Estimated by a model fitted to DFT

estimated r2SCAN+rVV10 run on Co(0001) in contact with Ga₂O₃(010) (β-gallia type) (remark: this method failed a lab check: a work of adhesion's change between two substrates) finished: ideal work of separation (W_sep) = 2.11 J/m²
estimated r2SCAN+rVV10 run on hexagonal Hf₂S(0001) covered by cubic Ba₃SnO(111) finished: separation work = 2.17 J/m²
estimated r2SCAN+rVV10 run on P63/mmc C(0001) on Pm-3n W(110) finished: separation work = 1.1 J/m²
estimated r2SCAN+rVV10 run on cubic RuGe(110) covered by tetragonal Ta₅Si₃(110) (remark: this method failed a lab check: work of separation) finished: separation work = 4.27 J/m²
estimated r2SCAN+rVV10 run on orthorhombic Au₂O₃(010) covered by orthorhombic NbB(111) (remark: this method failed a lab check: work of separation) finished: separation work = 4.74 J/m²
estimated r2SCAN+rVV10 run on orthorhombic InSbS₃(001) covered by orthorhombic ScGe(010) (remark: this method failed a lab check: work of separation) finished: separation work = 1.51 J/m²
estimated r2SCAN+rVV10 run on C2/m Ta2Te3(20-1) on Pm-3m Sc3InN(100) finished: separation work = 1.26 J/m²
estimated r2SCAN+rVV10 run on hexagonal KSnAs(10-10) covered by cubic LaS(100) (remark: this method failed a lab check: work of separation) finished: separation work = 0.9 J/m²